Rough figures, taken from calculations and perturbed at random

elemental silicon-I, Ag$_\text{Si}$-H$_\text{i}$ associate by approximate HSE06 hybrid DFT → binding energy (positive if bound) for Ag$_\text{Si}^{0}$ + H$_\text{i}^{-1}$ -> (Ag$_\text{Si}$–H$_\text{i}$)$^{-1}$ 1.96 eV
monoclinic hafnium(IV) oxide (space group P2$_1$/c), Ca$_\text{Hf}$-N$_\text{O}$ associate by approximate HSE06 hybrid DFT (remark: the host may rearrange around N_O(+3)) → binding energy (positive if bound) for Ca$_\text{Hf}^{-2}$ + N$_\text{O}^{+3}$ -> (Ca$_\text{Hf}$–N$_\text{O}$)$^{+1}$ 2.32 eV